# Estimates from a network trained on simulations for possibly hypothetical materials (not simulated directly)

Compound  Space group  Method  Effective mass of electrons [m₀]
ScOF  P$\bar{6}$m2  ML-r²SCAN  1.54